# Machine-learning estimates (not calculations)

ML-r²SCAN predicts that Sc5Ir6Al (Immm) has a plasma frequency ω_p of 2.17 eV.